| compound | space group | system | functional | E_surf [J/m²] |
|---|---|---|---|---|
| ZnPS2 (10-14) | R-3m | - | ML-r²SCAN | 0.04 |
| Y2In | Pnma | (111) surface | ML-r2SCAN+rVV10 | 1.29 |